ML-r2SCAN gives Sr₃Pr₄Pb₂ [C2/m] a formation enthalpy of -0.39 eV atom⁻¹. ML-r²SCAN+rVV10 with HSE06 band edges predicts that a nitrogen dopant on a germanium site in BaCu₂GeSe₄ [P3₁21] (Δμ at the growth limit of lowest defect ΔHf) (remark: further charges may be stable) has a formation energy for EF in the middle of the band gap of 3.48 eV. ML-r²SCAN+rVV10 predicts that C22H14Br2N2 [Pnc2] has a CBM effective mass of 4.4 m_e. ML-r²SCAN+rVV10 predicts that Ba₃LaAlS₆ [R3̄c] has an estimated energy gap of 2.70 eV. ML-r2SCAN gives CaIrGe [P3̄m1] an αV/3 at 300 K of 11.4 ×10⁻⁶ K⁻¹. ML-RPBE gives a Zr₅Si₄(101̄0) slab [P6₃/mcm] an energy of hydrogen adsorption with the revised Perdew–Burke–Ernzerhof (RPBE) functional of -0.97 eV. ML-r2SCAN gives a Bi₂₄V₂O₄₁(111̄) slab [C2] a *OH adsorption energy ΔE from r2SCAN of 1.23 eV. ML-r²SCAN with HSE06's shift gives amorphous Si59Sn41 oxide (remark: a learned potential made the glass; this method failed a lab check) an estimated Tauc-plot optical bandgap of 3.84 eV. ML-r2SCAN gives CaGaNbO₅ [C2/c] an estimated energy gap of 3.59 eV. ML-HSE06 predicts that Rb₃ScBi₂ [Ibam] has an estimated energy gap of 0.93 eV. ML-r²SCAN+U+rVV10 gives Na2CuMnCl6 [P1] a hole eff. mass of 5.6 m_e. ML-r2SCAN predicts that Mn₂Zn₁₀Ag₅Pt₃ [P1] has a free-carrier plasma frequency of 4.38 eV. an ML model of a learned potential gives amorphous As₁₁Sb₁₂Se₆₁Te₁₆ a density of 4.84 g/cc. ML-r²SCAN+rVV10 gives CaMg₂Ag₆Sn₃Te₁₂ [I4̄2m] a formation enthalpy of -0.38 eV atom⁻¹. ML-r2SCAN gives a Ni₂AuSi₄(101̄7) slab [R3̄m] a work function φ of 4.82 eV. ML-r2SCAN predicts that the Al₃Ag–a-HfO₂ interface (remark: a learned potential made the glass) has a rigid work of separation of 1.94 J/m2. ML-HSE06 predicts that lithium in an interstitial position in MgGe₂O₅ [Pnma] (remark: further charges may be stable) has a transition level ε(+1/0) measured from the VBM of 4.74 eV. ML-HSE06 + SOC gives In0.5Al0.1875Ga0.3125As/In0.625Al0.375P0.6875Sb0.3125 on In0.4375Ga0.5625As(110) (remark: this method failed a lab check) an Ev(In₀.₅Al₀.₁₈₇₅Ga₀.₃₁₂₅As) - Ev(In₀.₆₂₅Al₀.₃₇₅P₀.₆₈₇₅Sb₀.₃₁₂₅) of -0.15 eV. ML-r2SCAN predicts that a TiBeB(103) slab [Imma] has a γ_surf of 2.82 J/m2. ML-r2SCAN predicts that Y at infinite dilution in body-centered cubic vanadium metal has a heat of solution ΔH_sol from the pure element of 2.64 eV. ML-r²SCAN+rVV10 gives Rb₅KH₆ [C2/m] a compression modulus of 13.7 GPa. ML-HSE06 predicts that Hf on Gd's site in PrGdO3 [Pnma] (remark: further charges may be stable; 4f levels left out) has a transition level ε(0/-1) measured from the VBM of 5.27 eV. ML-HSE06 gives a CaMg₃W₂O₁₀(001) slab [P2₁] (from the bulk band edges) an ionization energy of 7.38 eV. ML-r²SCAN+U+rVV10 and HSE06 predicts that TiC₂O₄·2H₂O [C2/c] has a clamped-ion dielectric permittivity ε(∞) of 2.93. ML-r²SCAN+rVV10 predicts that PH₄C₂O₂F₉ [P1] has a CBM effective mass of 5.1 m_e. ML-r2SCAN predicts that Zn at infinite dilution in columbium (Nb) has a heat of solution ΔH_sol from the pure element of -0.06 eV. ML-r2SCAN gives Mg3HfO5 [Pmn21] an estimated energy gap of 3.77 eV. ML-r²SCAN+rVV10 predicts that Rh (001)/Mo-terminated CuAl2-structured Mo₂B (001) (remark: this method failed a lab check) has a work of separation (WoS) of 6.06 J/m2. an ML model of a learned potential predicts that amorphous Ga5As4Te91 has a density of 5.75 g/cc. ML-HSE06 predicts that CsRbNpF₆ [P3̄1c] has an estimated energy gap of 4.28 eV. ML-r²SCAN+rVV10 predicts that Cr(110) on WSi2(001) (molybdenum disilicide structure) (remark: this method failed a lab check) has a work of separation (WoS) of 4.22 J/m2. ML-r2SCAN predicts that Mn₃SiO [Pm3̄m] has an elastic shear modulus of 56 GPa.